# Learned estimates of DFT results

F substituting for Te in tetragonal AgZn2InTe4 (silver zinc indium telluride) (I-42m) (in the growth that favours it most) was studied in ML-r2SCAN+rVV10 with HSE06 band edges (remark: further charges may be stable), where its formation energy for E_F in the middle of the band gap equals 1.8 eV.